Machine-learning estimates, not calculations

When trigonal HfTe$_2$(0001) on a β-Co(110) substrate is calculated with estimated r2SCAN+rVV10, the work of separation is 1.32 J/m².

We ran estimated r2SCAN+rVV10 on Pm-3m HoTl(110) on P-3m1 PtTe2(0001) and found that its work of separation is 1.33 J/m².

We ran estimated r2SCAN+rVV10 on monoclinic BiO$_2$(100) on an orthorhombic K$_2$SO$_4$(100) substrate and found that its work of separation is 0.69 J/m².

We ran estimated r2SCAN+rVV10 on body-centered cubic Ta(110) on a MgCu2-type YNi$_2$(111) substrate and found that its work of separation is 3.45 J/m².

When cubic ScAl$_3$(110) on a tetragonal La$_2$O$_2$Te(103) substrate is calculated with estimated r2SCAN+rVV10 (remark: this method failed a lab check: work of separation), the work of separation is 1.12 J/m².

When Fm-3m LaTe(100) on Fm-3m PaAs(100) is calculated with estimated r2SCAN+rVV10, the work of separation is 1.06 J/m².

When cubic TaC(100) on an orthorhombic Cu$_2$SnTe$_3$(101) substrate is calculated with estimated r2SCAN+rVV10, the work of separation is 1.05 J/m².

We ran estimated r2SCAN+rVV10 on orthorhombic FeAl$_6$(001) on a L12 ThRh$_3$(110) substrate and found that its work of separation is 5.27 J/m².

When bct In(110) on a cubic VH$_2$(110) substrate is calculated with estimated r2SCAN+rVV10, the work of separation is 1.47 J/m².

We ran estimated r2SCAN+rVV10 on tetragonal MnIr(110) on a cubic CaSe(100) substrate (remark: this method failed a lab check: work of separation) and found that its work of separation is 1.35 J/m².

When half-Heusler LiAlSi(110) on a cubic HfO$_2$(110) substrate is calculated with estimated r2SCAN+rVV10, the work of separation is 1.37 J/m².

When trigonal TiS$_2$(0001) on a rhombohedral ScCl$_3$(0001) substrate is calculated with estimated r2SCAN+rVV10, the work of separation is 0.21 J/m².

When cubic LiZn(111) on an α-Li$_2$O(111) substrate is calculated with estimated r2SCAN+rVV10 (remark: this method failed a lab check: work of separation), the work of separation is 0.59 J/m².

When cubic FeRh(100) on a cubic BaSnO$_3$(100) substrate is calculated with estimated r2SCAN+rVV10 (remark: this method failed a lab check: work of separation), the work of separation is 3.27 J/m².

We ran estimated r2SCAN+rVV10 on hexagonal MoS$_2$(0001) on a cubic CdS(111)B substrate and found that its work of separation is 0.33 J/m².

We ran estimated r2SCAN+rVV10 on F-43m NiMnSb(110) on C2/m As2Te3(201) (remark: this method failed a lab check: work of separation) and found that its work of separation is 1.15 J/m².

When Na(110) on a GaPO$_4$(01$\bar{1}$2) substrate is calculated with estimated r2SCAN+rVV10 (remark: this method failed a lab check: a work of adhesion's change between two substrates), the work of separation is 1.6 J/m².

We ran estimated r2SCAN+rVV10 on tetragonal TiAl$_3$(001) on a cubic Sc$_3$InN(100) substrate and found that its work of separation is 2.74 J/m².

When orthorhombic YCuS$_2$(001) on a trigonal Er$_2$O$_2$Se(0001) substrate is calculated with estimated r2SCAN+rVV10, the work of separation is 0.57 J/m².

We ran estimated r2SCAN+rVV10 on P63/mmc TlInS2(0001) on P-3m1 BaMg2As2(0001) and found that its work of separation is 0.32 J/m².

When Fm-3m HfC(100) on I-42m Cu2ZnSiTe4(001) is calculated with estimated r2SCAN+rVV10 (remark: this method failed a lab check: work of separation), the work of separation is 1.02 J/m².

We ran estimated r2SCAN+rVV10 on face-centered cubic Pd(100) on an orthorhombic Bi$_2$SiO$_5$(100) substrate (remark: this method failed a lab check: work of separation) and found that its work of separation is 1.61 J/m².

We ran estimated r2SCAN+rVV10 on pyrochlore Bi$_2$Ir$_2$O$_7$(100) on a rhombohedral IrF$_3$(10$\bar{1}$4) substrate (remark: this method failed a lab check: work of separation) and found that its work of separation is 1.97 J/m².

We ran estimated r2SCAN+rVV10 on monoclinic Nb$_6$C$_5$(11$\bar{1}$) on a hexagonal Mo$_2$GaC(0001) substrate and found that its work of separation is 4.29 J/m².